Properties predicted by machine learning for possibly hypothetical materials (not calculations)

[ML-r2SCAN + spin-orbit coupling] NaMgVO₄ [I4̄]: spin splitting of the conduction band = 0.0 meV